Predictions of a model fitted to DFT for materials that may not exist

Ag2CdO2 (P43212) | ML-HSE06 hybrid DFT | electronic permittivity 5.73
Rb2Mg2Te3 (Pnma) | ML-r2SCAN and r2SCAN+rVV10 | electronic permittivity 4.47
Y<sub>2</sub>TiO<sub>3</sub>(O<sub>2</sub>)<sub>2</sub> (P2<sub>1</sub>2<sub>1</sub>2<sub>1</sub>) | ML-HSE06 hybrid DFT | electronic permittivity 3.77
KAgO (I4/mmm) | ML-r2SCAN meta-GGA | electronic permittivity 3.56
KHf<sub>2</sub>Sb<sub>3</sub>O<sub>12</sub> (R-3c) | ML-r2SCAN meta-GGA | electronic permittivity by r2SCAN 3.12
Mg<sub>3</sub>MnTe<sub>4</sub> (I-42m) | ML-PBEsol+U, on the structure from r2SCAN | electronic permittivity 5.64
Cs6Mg3FeCoS11 (Aem2) | ML-HSE06 hybrid DFT | electronic permittivity 3.89
Li<sub>14</sub>Mn<sub>2</sub>S<sub>9</sub> (P-3) | ML-HSE06 hybrid DFT | electronic permittivity 3.91